Approximate values: calculated results with some random noise added.

Approximate DFT-r2SCAN | the complex formed by a substitutional N impurity at the O site and a substitutional Mg impurity at the Ti site in anatase TiO2 (remark: Mg_Ti–N_O(+5) has rearranged away from the named sites; Mg_Ti–N_O(+5) may not be converged; the host may rearrange around N_O(+7); N_O(+7) may not be converged) | binding energy (positive if they attract) (Mg_Ti(-2) + N_O(+7) → Mg_Ti–N_O(+5)) | 2.9 eV
Approximate DFT-r2SCAN predicts the energy relative to the main interface site (in place of Ge, in the first atomic layer of Ge) for interfacial Cl_i in GaAs/Ge(110) (1.46·10¹⁴ at./cm²) to be 0.09 eV.
For the binding energy (positive if they attract) (Fermi level at mid-gap) of the complex formed by a Sn vacancy defect and a substitutional Ga impurity at the Sn site in α-SnO (No. 129), approximate DFT-HSE06 yields 0.42 eV.
Approximate r2SCAN (VASP, relaxed, k points: 3) predicts the shift of the electron barrier for Si0.5Ge0.5 contacted by amorphous Ti0.50(Si,Ge)0.50 (wide sample 7) with the Si atom at site 1 of plane 2 (first neighbours: 2 Ge, 2 Si) replaced by Ga to be 0.06 eV.
In this work, the electron barrier from the first layer into the second for the Si0.34375Ge0.65625/Si0.5Ge0.5 heterojunction, (110) orientation, at the in-plane lattice constant of Ge at the approximate HSE06 + spin-orbit coupling level is about -0.14 eV.
[approximate DFT-HSE06] The binding energy (positive if they attract) (between neutral defects) for the complex formed by H at an interstitial site and H at an interstitial site in bixbyite Sc2O3 is 3.37 eV.
Q: What is the approximate DFT-HSE06 migration barrier (within the (0 0 1) plane) for vacancy-mediated Sn diffusion on the Si sublattice in SiC (No. 186, 4H, net charge 0, unpaired electrons: 2)? A: about 6.46 eV.
The approximate DFT-HSE06 prediction for the migration barrier (within the (0 0 1) plane) of La_{i} diffusion in BN (No. 194, hexagonal, triply positive) is 0.01 eV.
For a system consisting of the complex formed by a substitutional Sn impurity at the Ga site and a substitutional In impurity at the Ga site in GaN, the approximate DFT-r2SCAN lowest energy found relative to the nearest pair (charge +1, 4.5 Å apart) is 0.06 eV.
Result for N on Se's site next to P on Se's site in 2H-WSe2 (P63/mmc) (remark: N_Se–P_Se(-2) has its parts in two layers), approximate DFT-r2SCAN level, binding energy (positive if they attract) (N_Se(-1) + P_Se(-1) → N_Se–P_Se(-2)): 0.04 eV.
When P_Si at the a-Ti0.33(Si,Ge)0.67/Si0.5Ge0.5 contact (sample 2, plane 1, site 1, neighbours: 2 Ge, 2 Si) is treated with approximate r2SCAN (VASP, unrelaxed), the shift of the electron barrier is -0.29 eV.
Approximate r2SCAN+rVV10 with HSE06 band edges predicts the hole barrier from the lower sheet into the upper for monolayer phosphorene stacked on monolayer MoSSe (remark: this method failed a lab check: barrier for holes) to be -0.71 eV.
Note on largely disordered Ca3Nb on amorphous Al2O3 with 4.5 O/nm² between them (remark: a learned potential made the glass): unrelaxed work of separation with approximate DFT-r2SCAN is 2.57 J/m².
